Machine-learning estimates for real and hypothetical materials (not simulated directly)

When Ba3GeO(010) [Pnma] grown on Bi2GeTe4(0001) [R-3m] is calculated with ML-r2SCAN+rVV10 (remark: this method failed a lab check), the work of separation is 0.7 J/m^2.
We ran ML-r²SCAN on LiNd2OsS6 in P2_1/c, monoclinic (300 K) and found that its lattice thermal conductivity κl in the absence of isotopic disorder is 2.1 W/(m·K).
We ran ML-r²SCAN on (Ce,Th)Ox-inserted amorphous SiO2/HfO2 (inserted cations: 50% Ce, 50% Th) (remark: a learned potential made the glass; this method failed a lab check; the HfO2 is largely crystalline) and found that its Vt shift is -0.46 V.
When AuGaHF3 in P1 is calculated with ML-r2SCAN+rVV10, the predicted VBM–CBM gap is 0.4 eV.
When the SrHg(110) [Pm-3m]/CdS(10-10) [P6_3mc] interface is calculated with ML-r2SCAN+rVV10 with HSE06 band edges (remark: this method failed a lab check), the ΦBn is 0.0 eV.
We ran ML-r2SCAN with hybrid band edges on the amorphous Hf0.8Ca0.2O1.8/GaN heterojunction (remark: a learned potential made the glass; this method failed a lab check) and found that its conduction-edge offset (Hf0.8Ca0.2O1.8 minus GaN) is 1.9 eV.
We ran ML-r2SCAN+rVV10 on Fr4BrCl3 in Pm-3m and found that its hole effective mass mp* is 2.3 m_0.
We ran ML-r2SCAN+rVV10 on the (11-20) surface of Pr4NS3Cl3 in P63mc and found that its E_surf is 0.6 J/m^2.